Surrogate-model predictions for materials that may not exist (not first-principles results).

Compound & Symmetry & Case & Method & Remark & Trap level E_t − E_v (0/−) [eV] \\
\hline
Ba3SrO4 & Cmmm & Li on Sr's site & ML-r²SCAN with HSE06 band edges & further charges may be stable & 0.45 \\
CdZnSe2 & P-4m2 & Zn on Se's site & ML-HSE06 & further charges may be stable & 1.99 \\
AlNOSr & Pmc2_1 & F_O & ML-HSE06 & further charges may be stable & 3.41 \\
Ga2S3 & C222 & N_S & ML-r²SCAN with HSE06 band edges & further charges may be stable & 0.64 \\
InLa2O6Y & P2_1/c & V_O & ML-DD-RSH-CAM & further charges may be stable & 5.80 \\
Zr3N4 & I-43d & V on Zr's site & ML-r²SCAN with HSE06 band edges & further charges may be stable & 1.01 \\
N5Nb3 & Cmcm & N_i & ML-r²SCAN with HSE06 band edges & further charges may be stable & 1.55 \\
BiClO & P4/nmm & Te_Cl & ML-r²SCAN+rVV10 with HSE06 band edges & further charges may be stable & 1.63 \\
K2Li2S4Th & C2/m & V_Th & ML-r²SCAN+rVV10 with HSE06 band edges & further charges may be stable & 1.59 \\
C2CuN3 & Cmcm & Ni_Cu & ML-r²SCAN+rVV10 with HSE06 band edges & further charges may be stable & 2.98 \\
Ca2N8Si5 & Pmn2_1 & N_i & ML-r²SCAN with HSE06 band edges & further charges may be stable & 2.29 \\
Sn3GeO8 & Immm & Er on Sn's site & ML-r²SCAN with HSE06 band edges & further charges may be stable; 4f levels left out & 0.79 \\
BaC2 & I-4m2 & B_C & ML-r²SCAN with HSE06 band edges & further charges may be stable & 2.98 \\
Ga2O9P2Y2 & Pbam & Mg_Y & ML-r²SCAN with HSE06 band edges & further charges may be stable & 1.47 \\
RaTm$_{2}$Se$_{4}$ & No. 62 & yttrium incorporated on the radium sublattice & ML-r²SCAN+rVV10 with HSE06 band edges & further charges may be stable; 4f levels left out & 2.50 \\
aktashite (As4Cu6Hg3S12) & - & W_As & ML-HSE06 & further charges may be stable & 1.01 \\